Learned estimates of DFT results for materials that may not exist (not calculations)

1. La2Rh3PdSi4 in P-4m2: ML-r2SCAN states at the Fermi level 0.643 per eV per atom
2. tetragonal Mn7O12W in I41/acd: ML-r²SCAN+U net magnetic moment 1.329 μB/atom
3. Ti5ZnO3 in P63/mcm: ML-r²SCAN+rVV10 plasmonic quality −ε1/ε2 at 633 nm 0.10
4. Ag2BeSiS4 in I-42m, Be on Ag's site, in the growth that favours it most: ML-r²SCAN with HSE06 band edges (remark: further charges may be stable) formation energy with Fermi level at valence band top (charge 0) 2.31 eV
5. orthorhombic Al3Ta2Mn in Pmmm: ML-r2SCAN (remark: probably metallic, and in good metals electrons carry most of the heat) minimum lattice thermal conductivity 1.11 W/(m K)
6. orthorhombic Mn5InTa6 in Cmmm: ML-r2SCAN reflectance (550 nm) 58.2 %
7. orthorhombic Mg2Cd3TeSe4 in Imm2: ML-r²SCAN+rVV10 and r²SCAN electron Frohlich coupling 0.55
8. ScVRh2Bi2 in Pmn21: ML-r2SCAN electron mass (along c) 1.37 m_e